Task: estimate the ML-r²SCAN result for CoAlB (Pmmm, no. 47).
Answer: electrical resistivity at 300 K 15.6 micro-ohm cm

Q: What does ML-r2SCAN+U+rVV10 give for CsNa2TiMnCl8 (Cm, no. 8)?
A: The effective mass of electrons is 12.0 m0.

Task: estimate the ML-r2SCAN+rVV10 result for Fm-3m Rh(111) on R-3m Sb(0001) (remark: this method failed a lab check).
Answer: work of separation 2.34 J/m²

Q: What does ML-r2SCAN+rVV10 give for the (301) LaAu2Ag2 surface (I4/mmm, no. 139)?
A: The surface energy σ is 1.12 J/m².

Q: What does ML-r2SCAN+rVV10 with HSE06 band edges give for a Cd(0001) coating on MgF2(100)?
A: The Φ_Bn is 1.87 eV.

Q: What does ML-r2SCAN+rVV10 give for amorphous Sn68Hf17In9Zn6 oxide (remark: a learned potential made the glass)?
A: The formation energy per atom is -2.08 eV atom⁻¹.

Q: What does ML-r²SCAN give for amorphous Hf-Zr-O-N (cation ratio Hf:Zr = 85:15, N/(N+O) = 0.07) (remark: a learned potential made the glass)?
A: The DC dielectric constant is 20.9.

Task: estimate the ML-r2SCAN with HSE06 band edges result for a film of CaPb3 on ZnO(000-1) (remark: this method failed a lab check).
Answer: Φ_Bn 0.26 eV

Task: estimate the ML-r2SCAN+rVV10 with HSE06 band edges result for Im-3m V(100) on Fm-3m K2Se(110), fit 2 (remark: this method failed a lab check).
Answer: Φ_Bn 0.18 eV

Task: estimate the ML-G0W0 with spin-orbit coupling result for SnP4PbO12 (Pmmn, no. 59).
Answer: estimated E_g 6.61 eV

Task: estimate the ML-r2SCAN+D3 result for amorphous Sb38As9S45Se8 (remark: a learned potential made the glass).
Answer: estimated electronic band gap ignoring tail states 1.67 eV

Q: What does ML-r2SCAN with HSE06's shift give for amorphous B42As36Na22 oxide (remark: a learned potential made the glass; this method failed a lab check)?
A: The estimated optical band gap E_g from the Tauc plot is 5.16 eV.

Q: What does ML-r2SCAN+rVV10 with HSE06 band edges give for a Rh(111) coating on diamond-type C(111)?
A: The Φ_Bn is 4.01 eV.

Q: What does ML-r2SCAN+rVV10 give for amorphous Ta-Y-Al-O-N (cation ratio Ta:Y:Al = 46:30:24, N/(N+O) = 0.5) (remark: a learned potential made the glass)?
A: The formation energy per atom is -2.39 eV atom⁻¹.

Task: estimate the ML-r²SCAN result for amorphous Fe–Al–Ni–B (59 at.% Fe, 16 at.% Al, 10 at.% Ni and 15 at.% B) (remark: a learned potential made the glass).
Answer: formation energy per atom -0.05 eV atom⁻¹

Q: What does an ML model of the study of adsorption in HSE06 (starting from r2SCAN's structures) give for the (301) surface of CsSrCl3 (P4/mbm)?
A: The HSE06 adsorption energy of CH3 is 2.14 eV.

Task: estimate the ML-HSE06 result for BiInSrGeTe6 (P-3, no. 147).
Answer: estimated E_g 1.07 eV

Q: What does ML-r²SCAN give for the (11-1) Sr3Y2Cu2PtO10 surface (C2/m, no. 12) (from the bulk band edges)?
A: The valence band maximum below the vacuum level is 3.95 eV.

Q: What does ML-HSE06 give for Ag substituting for Mg (Ag_Mg) in Cu2MgSiSe2S2 (Fmm2, no. 42) (remark: further charges may be stable)?
A: The acceptor level (0/-) above E_v is 0.18 eV.

Task: estimate the ML-HSE06 result for Mg12SbSe10I (P-4m2, no. 115).
Answer: estimated E_g 2.21 eV

Q: What does ML-r²SCAN give for a film of Er5Ga3 on InAs(001)?
A: The interfacial energy γ is -1.47 J/m².

Task: estimate the ML-r2SCAN+rVV10 result for CuSeS2 (C2/c, no. 15).
Answer: enthalpy of formation -0.04 eV atom⁻¹

Q: What does ML-GGA-PBEsol give for Pt4AgBi (Pbca, no. 61)?
A: The estimated E_g is 0.00 eV.

Q: What does ML-r2SCAN with HSE06 band edges give for a missing Ti atom (v_Ti) in ordered Ti0.125Hf0.875O2 (C2/c, no. 15) (remark: further charges may be stable)?
A: The donor level (+/0) above E_v is 0.99 eV.